Machine-learning estimates, not calculations

Within ML-estimated r2SCAN+rVV10, GaF3 (0001) deposited on LaCuOSe (101) is found to have a work of separation of 1.33 J/m².

C2/c LiTa3O8(010) on P63mc MgTe(10-10) was studied in ML-estimated r2SCAN+rVV10, where its work of separation equals 0.78 J/m².